formula	method	remark	effective work function [eV]
Ru3Mo/a-ZrO2 interface	ML-r²SCAN	a learned potential made the glass; this method failed a lab check	4.36
Sb3Al/a-SiO2 interface	ML-r²SCAN	a learned potential made the glass; this method failed a lab check	4.11
MoTl on amorphous SiO2	ML-r²SCAN	a learned potential made the glass; this method failed a lab check	3.86
Ti3Hf/a-ZrO2 interface	ML-r²SCAN	a learned potential made the glass; this method failed a lab check	3.72
Sc3Ti/a-HfSiO4 interface	ML-r²SCAN	a learned potential made the glass; this method failed a lab check	3.73
crystalline NbWC2/a-HfO2 interface	ML-r²SCAN	a learned potential made the glass; this method failed a lab check	4.17
V3Ni/a-HfO2 interface	ML-r²SCAN	a learned potential made the glass; this method failed a lab check	3.87
crystalline HfFeN2 on amorphous HfO2 with 2 O/nm² between them	ML-r²SCAN	a learned potential made the glass; this method failed a lab check	4.19
crystalline Ti3HfC4/a-ZrO2 interface	ML-r²SCAN	a learned potential made the glass; this method failed a lab check	4.65
V3Fe/a-HfO2 interface	ML-r²SCAN	a learned potential made the glass; this method failed a lab check	3.80
CaTa/a-HfSiO4 interface, with 2 O/nm² at the interface	ML-r²SCAN	a learned potential made the glass; this method failed a lab check	3.70
CoOs/a-SiO2 interface	ML-r²SCAN	a learned potential made the glass; this method failed a lab check	4.52
Zr3Fe/a-HfO2 interface	ML-r²SCAN	a learned potential made the glass; this method failed a lab check	3.49
MnPt/a-Al2O3 interface, with 7 O/nm² at the interface	ML-r²SCAN	a learned potential made the glass; this method failed a lab check	5.91
V3Ru/a-HfO2 interface	ML-r²SCAN	a learned potential made the glass; this method failed a lab check	3.87
Cd3Rh on amorphous HfSiO4	ML-r²SCAN	a learned potential made the glass; this method failed a lab check	4.03
BeY on amorphous ZrO2	ML-r²SCAN	a learned potential made the glass; this method failed a lab check	3.58
crystalline MoW/a-HfO2 interface	ML-r²SCAN	a learned potential made the glass; this method failed a lab check	3.95
Nb3Ni/a-ZrO2 interface	ML-r²SCAN	a learned potential made the glass; this method failed a lab check	3.95
crystalline MoTc/a-Al2O3 interface	ML-r²SCAN	a learned potential made the glass; this method failed a lab check	4.34
crystalline Zr3VN4/a-Al2O3 interface, with 4.5 O/nm² at the interface	ML-r²SCAN	a learned potential made the glass; this method failed a lab check	4.64
Os3Pt/a-SiO2 interface	ML-r²SCAN	a learned potential made the glass; this method failed a lab check	4.76
PbV/a-ZrO2 interface	ML-r²SCAN	a learned potential made the glass; this method failed a lab check	4.14
crystalline AlTa on amorphous ZrO2	ML-r²SCAN	a learned potential made the glass; this method failed a lab check	3.70
Sb3Hf/a-HfO2 interface, with 4.5 O/nm² at the interface	ML-r²SCAN	a learned potential made the glass; this method failed a lab check	4.32
largely disordered Be3W/a-Al2O3 interface	ML-r²SCAN	a learned potential made the glass; this method failed a lab check	4.03
Tc3Nb on amorphous HfO2	ML-r²SCAN	a learned potential made the glass; this method failed a lab check	3.97
crystalline NbYC2 on amorphous HfO2	ML-r²SCAN	a learned potential made the glass; this method failed a lab check	3.91
Sb3Si/a-ZrO2 interface, with 7 O/nm² at the interface	ML-r²SCAN	a learned potential made the glass; this method failed a lab check	4.65
largely disordered PbTa/a-Al2O3 interface, with 7 O/nm² at the interface	ML-r²SCAN	a learned potential made the glass; this method failed a lab check	4.53
crystalline IrW/a-HfO2 interface	ML-r²SCAN	a learned potential made the glass; this method failed a lab check	4.45
crystalline Nb3Re on amorphous HfO2 with 7 O/nm² between them	ML-r²SCAN	a learned potential made the glass; this method failed a lab check	4.16